Values estimated by a neural network for real and hypothetical materials

When amorphous As80Sr20 oxide is calculated with ML-r2SCAN (remark: a learned potential made the glass), the formation energy per atom is -2.05 eV per atom.
We ran ML-r²SCAN+D3 on amorphous Se-Ge-Te (37 at.% Ge and 17 at.% Te, balance Se) (remark: a learned potential made the glass) and found that its formation energy per atom is -0.10 eV per atom.
When amorphous Te-As-Se-Ge (28 at.% As, 28 at.% Se and 10 at.% Ge, balance Te) is calculated with ML-r²SCAN+D3 (remark: a learned potential made the glass), the formation energy per atom is 0.02 eV per atom.
We ran ML-r2SCAN on amorphous yttrium silicon tantalum oxide (Si/(Y+Si+Ta) = 0.32, Ta/(Y+Si+Ta) = 0.12) (remark: a learned potential made the glass) and found that its formation energy per atom is -3.43 eV per atom.
We ran ML-r2SCAN on amorphous Si95Al5 oxynitride with 12% N (remark: a learned potential made the glass) and found that its formation energy per atom is -2.65 eV per atom.
We ran ML-r²SCAN+D3 on amorphous Se-Ge-Ga-S (29 at.% Ge, 19 at.% Ga and 13 at.% S, balance Se) (remark: a learned potential made the glass) and found that its formation energy per atom is -0.32 eV per atom.
We ran ML-r²SCAN+D3 on amorphous S-Ge-Ga-As (37 at.% Ge, 18 at.% Ga and 4 at.% As, balance S) (remark: a learned potential made the glass) and found that its formation energy per atom is -0.26 eV per atom.
When amorphous Se-Ge-As-S (26 at.% Ge, 16 at.% As and 5 at.% S, balance Se) is calculated with ML-r²SCAN+D3 (remark: a learned potential made the glass), the formation energy per atom is -0.12 eV per atom.
We ran ML-r2SCAN on amorphous As88Y12 oxynitride with 9% N (remark: a learned potential made the glass) and found that its formation energy per atom is -1.91 eV per atom.
When amorphous S-Ge-Al (25 at.% Ge and 5 at.% Al, balance S) is calculated with ML-r²SCAN+D3 (remark: a learned potential made the glass), the formation energy per atom is -0.30 eV per atom.
When amorphous Ge31Si16Se53 is calculated with ML-r²SCAN+D3 (remark: a learned potential made the glass), the formation energy per atom is -0.19 eV per atom.
When amorphous SiAlSrON (22.2 at.% Si, 12.7 at.% Al, 4.8 at.% Sr, 44.7 at.% O and 15.7 at.% N) is calculated with ML-r2SCAN (remark: a learned potential made the glass), the formation energy per atom is -2.51 eV per atom.
When amorphous zinc germanium yttrium oxide (Ge/(Zn+Ge+Y) = 0.28, Y/(Zn+Ge+Y) = 0.15) is calculated with ML-r2SCAN (remark: a learned potential made the glass), the formation energy per atom is -2.20 eV per atom.
When amorphous Ge50Sr30Sc14Ti6 oxynitride with 14% N is calculated with ML-r2SCAN (remark: a learned potential made the glass), the formation energy per atom is -2.48 eV per atom.
We ran ML-r2SCAN on amorphous silicon aluminum tantalum oxide (Si0.76Al0.12Ta0.12O2) (remark: a learned potential made the glass) and found that its formation energy per atom is -2.93 eV per atom.
When amorphous Te-Si-Ge (15 at.% Si and 5 at.% Ge, balance Te) is calculated with ML-r²SCAN+D3 (remark: a learned potential made the glass), the formation energy per atom is 0.07 eV per atom.
When amorphous Ge30Se61S9 is calculated with ML-r²SCAN+D3 (remark: a learned potential made the glass), the formation energy per atom is -0.17 eV per atom.
We ran ML-r²SCAN+D3 on amorphous Sb12Y14Te67Se7 (remark: a learned potential made the glass) and found that its formation energy per atom is -0.24 eV per atom.
When amorphous Te-Ti-Si-Se (36 at.% Ti, 10 at.% Si and 8 at.% Se, balance Te) is calculated with ML-r²SCAN+D3 (remark: a learned potential made the glass), the formation energy per atom is -0.69 eV per atom.
When amorphous Si84Al16 oxide is calculated with ML-r2SCAN (remark: a learned potential made the glass), the formation energy per atom is -2.93 eV per atom.
When amorphous Se-As-Te (31 at.% As and 23 at.% Te, balance Se) is calculated with ML-r²SCAN+D3 (remark: a learned potential made the glass), the formation energy per atom is 0.03 eV per atom.
We ran ML-r2SCAN on amorphous silicon aluminum yttrium oxide (Al/(Si+Al+Y) = 0.28, Y/(Si+Al+Y) = 0.09) (remark: a learned potential made the glass) and found that its formation energy per atom is -3.04 eV per atom.
We ran ML-r²SCAN+D3 on amorphous As47Ga11Se42 (remark: a learned potential made the glass) and found that its formation energy per atom is -0.12 eV per atom.
We ran ML-r2SCAN on amorphous silicon aluminum titanium yttrium oxide (Al/(Si+Al+Ti+Y) = 0.28, Ti/(Si+Al+Ti+Y) = 0.15, Y/(Si+Al+Ti+Y) = 0.03) (remark: a learned potential made the glass) and found that its formation energy per atom is -3.02 eV per atom.